Estimated by a model fitted to DFT

ferroelectric orthorhombic ZrO2 (110) grown on CuAlS2 (110) | ML-estimated r2SCAN+rVV10 | W_sep: 1.6 J/m2